Estimates for ideal, clean interfaces

With ML-estimated r²SCAN+rVV10, we obtain for Im-3m Cs(110) on R-3m PtCoO2(01-12) a work per unit area to separate the interface into two free surfaces of 1.09 J/m².
With ML-estimated r²SCAN+rVV10, we obtain for the Ta(110)/BaSO₄(100) interface (remark: this method failed a lab check: a work of adhesion's change between two substrates) a reversible work per unit area to separate the interface into two free surfaces of 0.81 J/m².
With ML-estimated r²SCAN+rVV10, we obtain for the PrMg(111)/Sr₃V₂O₈(0001) interface (remark: this method failed a lab check: work of separation) a work per unit area to separate the interface into two free surfaces of 1.58 J/m².
Calculations on the CoSi₂(111)/TaB(010) interface with ML-estimated r²SCAN+rVV10 yield a work per unit area to separate the interface into two free surfaces of 4.65 J/m².